Within ML-r²SCAN with HSE06 band edges, the point defect v_{Ba} in Ba2 Hf1 O4 (space group P2_1/c, #14) (in the growth that favours it most) (remark: further charges may be stable) is found to have a ΔH_f (E_F = E_VBM + E_g/2) of 0.23 eV.